{"compound": "Zr₃TiMo₃O₈", "space_group": "R3̄m, rhombohedral", "method": "ML-r2SCAN", "reflectance (550 nm) [%]": 42.5}
{"compound": "Y3Ca4", "space_group": "I4/mmm", "method": "ML-r2SCAN", "reflectance (550 nm) [%]": 59.2}
{"compound": "In8Ga3BO4", "space_group": "P4/mmm", "method": "ML-r2SCAN", "reflectance (550 nm) [%]": 65.6}
{"compound": "CaRhGa₆", "space_group": "P4/mmm, tetragonal", "method": "ML-r2SCAN", "reflectance (550 nm) [%]": 55.0}
{"compound": "La2GaCuSn2Ir", "space_group": "Pmma", "method": "ML-r2SCAN", "reflectance (550 nm) [%]": 49.5}
{"compound": "La₆Mn₂Sn", "space_group": "C2/m, monoclinic", "method": "ML-r2SCAN", "reflectance (550 nm) [%]": 59.5}
{"compound": "Sc4Pt3Cu", "space_group": "R3m", "method": "ML-r2SCAN", "reflectance (550 nm) [%]": 45.9}
{"compound": "LaZrSb", "space_group": "P4/nmm, tetragonal", "method": "ML-r2SCAN+rVV10", "reflectance (550 nm) [%]": 41.9}
{"compound": "Sr2CuY3", "space_group": "Cm", "method": "ML-r2SCAN", "reflectance (550 nm) [%]": 53.4}
{"compound": "Ho3Ga8AgRh2", "space_group": "C2/m", "method": "ML-r2SCAN", "reflectance (550 nm) [%]": 55.6}
{"compound": "YAl₃Zn₂", "space_group": "P6₃/mmc, hexagonal", "method": "ML-r2SCAN", "reflectance (550 nm) [%]": 66.7}
{"compound": "Ga2PtAl", "space_group": "I-4m2", "method": "ML-r2SCAN", "reflectance (550 nm) [%]": 57.9}
{"compound": "MnRuZn", "space_group": "I4mm", "method": "ML-r2SCAN", "reflectance (550 nm) [%]": 55.8}
{"compound": "PdSc₄Sb", "space_group": "F4̄3m, cubic", "method": "ML-r2SCAN", "reflectance (550 nm) [%]": 45.4}
{"compound": "CaTi₅", "space_group": "R32, rhombohedral", "method": "ML-r2SCAN", "reflectance (550 nm) [%]": 58.2}
{"compound": "BaN₂As", "space_group": "Pnma, orthorhombic", "method": "ML-r2SCAN", "reflectance (550 nm) [%]": 14.8}
{"compound": "V2SnN", "space_group": "R-3m", "method": "ML-r2SCAN", "reflectance (550 nm) [%]": 55.3}
{"compound": "Cd₃CuAl₄", "space_group": "C2/m, monoclinic", "method": "ML-r2SCAN", "reflectance (550 nm) [%]": 80.9}
{"compound": "Ba₉Sr₂Ga₆Pt₉", "space_group": "Cmcm, orthorhombic", "method": "ML-r2SCAN", "reflectance (550 nm) [%]": 46.4}
{"compound": "Sr₃Pd₂As₄", "space_group": "C2/m, monoclinic", "method": "ML-r2SCAN", "reflectance (550 nm) [%]": 41.3}
{"compound": "ordered Ta₀.₈Nb₀.₂Au", "space_group": "P4/mmm, tetragonal", "method": "ML-r2SCAN", "reflectance (550 nm) [%]": 52.9}
{"compound": "CaScMg₂Pt₄", "space_group": "R3̄m, rhombohedral", "method": "ML-r2SCAN", "reflectance (550 nm) [%]": 63.6}
{"compound": "Al₃Hg₂Bi₄Pt₉", "space_group": "I2₁2₁2₁, orthorhombic", "method": "ML-r2SCAN+rVV10", "reflectance (550 nm) [%]": 59.6}
{"compound": "Al6AgIn2", "space_group": "P-62m", "method": "ML-r2SCAN", "reflectance (550 nm) [%]": 83.2}